Sr2InTeO6 (space group R3), (21-31) facet
functional: ML-r2SCAN
γ_surf: 0.61 J/m²

YBi3Mn4O14 (space group R32), (01-18) facet, from the bulk band edges
functional: ML-r2SCAN+U
ionisation energy: 5.97 eV

LiVF6 (space group R-3m)
functional: ML-HSE06
estimated bandgap energy: 4.92 eV

bilayer Zr5As2S4
functional: ML-r2SCAN+rVV10
remark: this method failed a lab check
work of adhesion (W_ad): 0.378 J/m²

a-Al0.44Si0.28Y0.28O1.38N0.17
functional: ML-r2SCAN
remark: a learned potential made the glass
energy of formation: -3.04 eV/atom

BeSe2 (space group Pa-3), (100) surface, from the bulk band edges
functional: ML-HSE06
ionisation energy: 5.59 eV

OsLaO4 (space group I41md)
functional: ML-r2SCAN+U
estimated bandgap energy: 0.77 eV

CsPd2Sb2 (space group C2/m)
functional: ML-r2SCAN
Drude plasma frequency: 3.71 eV

Na2VSeO2 (space group C2/m)
functional: ML-r2SCAN+rVV10
average electron effective mass: 5.2 m_e

AlN (space group F-43m), Si on N's site
functional: ML-r2SCAN with HSE06 band edges
remark: further charges may be stable
trap level E_t − E_v (+/0): 2.34 eV

Rh2WO6 (space group I4/m)
functional: ML-r2SCAN
electronic part of the relative permittivity at the r²SCAN level: 7.35

KMgF3 (space group Pm-3m), Cl_{F}
functional: ML-r2SCAN with HSE06 band edges
remark: further charges may be stable
trap level E_t − E_v (+/0): 1.69 eV

HfSi on ZnO(0001)
functional: ML-r2SCAN with HSE06 band edges
remark: this method failed a lab check
Schottky barrier to the conduction band: -0.86 eV

SbO2F (space group P212121)
functional: ML-r2SCAN+rVV10
remark: without LO-TO splitting
highest optical phonon frequency at Γ: 871 cm^-1

HfO2 with a Ni3Be metal gate, with 4.5 O/nm² at the interface
functional: ML-r2SCAN
remark: a learned potential made the glass
unrelaxed work of separation: 3.36 J/m²

amorphous Y oxynitride with 30% N
functional: ML-r2SCAN+rVV10
remark: a learned potential made the glass
density: 5.02 g/cm³

Hf3V4O16 (space group R3m)
functional: ML-r2SCAN+U and HSE06
static relative permittivity: 14.7

Sb (space group R-3m), dilute Ni solute
functional: ML-r2SCAN+rVV10
solution energy E_sol (elemental solute reference): 0.98 eV

Fr3Sb2Br9 (space group P-3m1), (0001) facet, from the bulk band edges
functional: ML-r2SCAN+rVV10
ionisation energy: 5.50 eV

GdPd2Ge (space group Pnma)
functional: ML-r2SCAN
E_f: -0.89 eV/atom

HfO2 with a crystalline Mo3Rh metal gate
functional: ML-r2SCAN
remark: a learned potential made the glass
unrelaxed work of separation: 2.67 J/m²

Al5GaSnS10 (space group P1), at 300 K
functional: ML-r2SCAN+rVV10
lattice thermal conductivity without isotope scattering: 1.93 W/m·K

Ga4Rh7Bi6 (space group Im-3m)
functional: ML-r2SCAN
Drude plasma frequency: 2.84 eV

Sc4SnSe3 (space group I4/mmm)
functional: ML-PBEsol
G: 47.5 GPa